Machine-learning estimates, not calculations

m-HfO2, Si_Hf-Si_O pair; ML-estimated HSE06; binding energy (positive if they attract) (Fermi level at the host's own trapped hole's level) 2.02 eV
tetragonal SrTiO3, H atom at an interstitial site beside a Fe atom at an interstitial site; ML-predicted HSE06; binding energy when E_F lies at the host's own trapped hole's level -0.05 eV
α-quartz SiO2, B at a site normally held by Si and one O atom in place of a host Si atom side by side; ML-predicted HSE06; binding energy (positive if they attract) (B_Si(-1) + O_Si(-2) → B_Si–O_Si(-3)) -1.12 eV
HfSiO4 (I41/amd), nearest-neighbor pair of Ta replacing a Si atom and substitutional P on the O sublattice; ML-HSE06; association energy for P_O(-1) + Ta_Si(-1) → P_O–Ta_Si(-2) 0.45 eV
monoclinic Ga2O3, nearest-neighbor pair of interstitial gallium and tin at a gallium site; surrogate HSE06; pair binding energy at total charge 0 -0.23 eV
wurtzite GaN, complex of Re on the Ga site and an extra, interstitial K atom; surrogate HSE06; association energy for Re_Ga(0) + K_i(+1) → Re_Ga–K_i(+1) 0.26 eV
BN (F-43m), Re on B's site next to interstitial H; estimated HSE06; neutral complex dissociation energy 2.66 eV
diamond cubic Si (Fd-3m), F on Si's site next to Sn on Si's site; ML-HSE06; reaction energy gain for F_Si(+1) + Sn_Si(0) → F_Si–Sn_Si(+1) 0.88 eV
quartz-type GeO2, single O interstitial as a nearest neighbour of one Ta atom in place of a host Ge atom; ML-HSE06; binding energy, neutral complex from neutral partners 2.95 eV
2H-MoS2 (P63/mmc), nitrogen atom at an interstitial site beside silver substituting for molybdenum; estimated HSE06; defect-pair binding energy for Ag_Mo(-1) + N_i(0) → Ag_Mo–N_i(-1) 1.18 eV
θ-Al2O3 (C2/m), complex of a C_O substitution and F replacing an O atom; ML-HSE06; binding energy (positive if they attract) (C_O(+2) + F_O(+1) → C_O–F_O(+3)) -0.78 eV
cassiterite (SnO2), complex of tantalum in place of one tin atom and a N_i interstitial; ML-HSE06; energy lowering upon pairing, Ta_Sn(+1) + N_i(-1) → Ta_Sn–N_i(0) 1.19 eV
zinc-blende GaAs, one Ti atom in place of a host Ga atom immediately neighbouring a single Zn atom replacing Ga; ML-estimated HSE06; binding energy, neutral complex from neutral partners 1.01 eV
ZrSiO4 (I41/amd), Mn on the Zr site next to a Mn atom at an interstitial site; ML-estimated HSE06; binding energy (positive if they attract) (between neutral defects) 4.35 eV
anatase TiO2, W on Ti's site next to interstitial F; ML-predicted HSE06; Fermi-level-dependent binding energy at the conduction band's bottom 0.06 eV
InGaZnO4 (P2/m), Fe_In-Mg_In pair, an ordered alloy; ML-predicted HSE06; binding energy of the +1 complex 0.39 eV